Estimated by a model fitted to DFT

N migration by the vacancy mechanism in SiC (P63mc) (4H, on C's site, paired with a vacancy of C, charge -2) was studied in ML-predicted r2SCAN, where its kinetic barrier to long-range diffusion equals 3.74 eV.

Within ML-predicted HSE06, the Si-on-Hf substitution immediately neighbouring one Cu atom in place of a host Hf atom in monoclinic HfO2 is found to have a binding energy (positive if they attract) (Fermi level at mid-gap) of 0.99 eV.